Estimates for ideal, clean interfaces

[estimated r2SCAN+rVV10] Pm-3m LuPd(110) on P-3m1 Rb2PtC2(11-20) (remark: this method failed a lab check: work of separation): work of separation (WoS) = 1.16 J m-2